A fitted model's guesses for known or invented materials (not calculations):

- InPO$_4$(001) contacted by Ru(0001): ML-r2SCAN+rVV10 with HSE06 band edges (remark: this method failed a lab check) n-SBH 1.98 eV
- P4/mmm FePt(101) on F-43m ZnS(110), fit 2: ML-r2SCAN+rVV10 with HSE06 band edges (remark: this method failed a lab check) n-SBH 1.27 eV
- cubic CuI(110) contacted by ThTe(100): ML-r2SCAN+rVV10 with HSE06 band edges (remark: this method failed a lab check) n-SBH 1.16 eV
- HgI$_2$(001) contacted by Ir$_3$Ge$_7$(100): ML-r2SCAN+rVV10 with HSE06 band edges (remark: this method failed a lab check) n-SBH 0.28 eV
- MgO(100) contacted by NiSi(001): ML-r2SCAN+rVV10 with HSE06 band edges (remark: this method failed a lab check) n-SBH 2.64 eV
- LaCuO$_2$(01$\bar{1}$2) contacted by LaRh(010): ML-r2SCAN+rVV10 with HSE06 band edges (remark: this method failed a lab check) n-SBH 0.89 eV
- Pm-3m HfIr3(111) on I41/amd ThGeO4(100): ML-r2SCAN+rVV10 with HSE06 band edges (remark: this method failed a lab check) n-SBH 1.91 eV
- BaSnO$_3$(100) contacted by CoSi$_2$(110): ML-r2SCAN+rVV10 with HSE06 band edges (remark: this method failed a lab check) n-SBH -0.31 eV
- Pm-3m SmRh(100) on P-3m1 La2O2S(0001): ML-r2SCAN+rVV10 with HSE06 band edges (remark: this method failed a lab check; 4f levels left out) n-SBH 1.30 eV
- tetragonal BaTiO$_3$(100) contacted by V$_3$Si(100): ML-r2SCAN+rVV10 with HSE06 band edges (remark: this method failed a lab check) n-SBH 0.25 eV
- AgInSe$_2$(110) contacted by CuAu(001): ML-r2SCAN+rVV10 with HSE06 band edges (remark: this method failed a lab check) n-SBH -0.18 eV
- AgAlTe$_2$(110) contacted by Y$_2$C(10$\bar{1}$4): ML-r2SCAN+rVV10 with HSE06 band edges (remark: this method failed a lab check) n-SBH 0.68 eV